These calculated values have been blurred a little, so none is exact

monoclinic ZrO2 (P21/c), Nb on Zr's site next to a vacancy of O by approximate DFT-HSE06 → transition level above valence band (+1/0) 3.86 eV
baddeleyite-type hafnia, Ca_Hf-Sn_Hf by approximate DFT-HSE06 (remark: some electrons of Ca_Hf–Sn_Hf(-4) may be the host's own) → binding energy (positive if they attract) (Ca_Hf(-2) + Sn_Hf(-2) → Ca_Hf–Sn_Hf(-4)) -0.63 eV
sapphire (aluminum oxide), Si_Al-Zr_Al by approximate DFT-HSE06 → transition level above valence band (+2/0) 5.54 eV
diamond cubic silicon, B_Si-Zn_Si by approximate DFT-HSE06 → binding energy (positive if they attract) (Fermi level at the valence band's top) 0.38 eV